Surrogate-model predictions

When As on interstitial sites in the +1 charge state in polar orthorhombic HfO2 is calculated with surrogate HSE06, the migration energy is 1.36 eV.